Surrogate-model predictions

* 2H-tungsten(IV) selenide, W-site Nb complexed with W-site Sr (Nb$_{\mathrm{W}}$–Sr$_{\mathrm{W}}$): surrogate HSE (remark: shallow levels aren't counted) (1-/2-) defect level above the top of the valence band 0.97 eV
* diamond (carbon), B at a substitutional site complexed with Si at a substitutional site (B$_{\mathrm{C}}$–Si$_{\mathrm{C}}$): ML-predicted HSE pair binding energy (B$_{\mathrm{C}}$[1-] + Si$_{\mathrm{C}}$[0] + 2 h⁺ → (B$_{\mathrm{C}}$–Si$_{\mathrm{C}}$)[1+], > 0 is attractive) 0.58 eV